Machine-learning estimates, not calculations

With ML-estimated HSE06, we obtain for a Mn_Hf substitution beside barium in place of one hafnium atom in monoclinic HfO2 a binding energy (attraction positive) for Ba_Hf(-2) + Mn_Hf(-3) → Ba_Hf–Mn_Hf(-5) of -0.95 eV.